Estimated by a model fitted to DFT

Formula	Space group	Case	Theory	Remark	Result
cubic boron nitride	No. 216	complex formed by vanadium at an interstitial site and K at an interstitial site	estimated HSE06	shallow levels aren't counted	trap level Et − Ev (0/1+) 4.26 eV
hexagonal GaN	-	C_N-La_Ga complex	estimated HSE06	-	binding energy (positive if they attract) (C_N(0) + La_Ga(+1) → C_N–La_Ga(+1)) 0.8 eV
crystalline InGaZnO4, with Ga and Zn ordered in rows	-	1NN complex of the Re_Zn substitutional defect with a single Li interstitial	ML-HSE06	-	binding energy in the neutral charge state -0.29 eV
β-Ga2O3	C2/m	B_Ga substitutional defect directly beside substitutional Zr on the Ga site	ML-estimated HSE06	shallow levels aren't counted	E_C − ε(+2/+1) 3.89 eV